Estimates, from a fitted model

For each compound: ML-estimated modulus of rigidity [GPa]; ML-estimated highest optical mode frequency [cm-1]
PbZr0.24Ti0.76O3, 42.7, 782
CuGa2S4, 27.7, 378
CaBeH4, 33.2, 1806
CdO1.88Sb0.12H0.24, 31.2, 1368
Mg1.8Fe0.2Si0.49Sn0.5Bi0.01, 34.7, 321
Sr3Sn4Ir2S14, 19.9, 381
Sb0.74In0.26, 19.3, 146
Zn12Rh7, 58, 240